# Machine-learning estimates for materials that may not exist (not first-principles results)

When Pnma LaInO3(110) on Fd-3m Si(110) is calculated with ML-r2SCAN+rVV10, the shortest film–substrate distance is 1.7 Å.

When a film of cubic ZrRu(100) on delafossite PtCoO2(01-12) is calculated with ML-r2SCAN+rVV10, the shortest film–substrate distance is 2.1 Å.

When a film of cubic LaPd3(111) on CuP2(001) [Pnnm] is calculated with ML-r2SCAN+rVV10, the shortest film–substrate distance is 2.3 Å.

We ran ML-r2SCAN+rVV10 on Pa-3 RuS2(100) on Pnma CaSc2O4(001), fit 2 and found that its shortest film–substrate distance is 2.2 Å.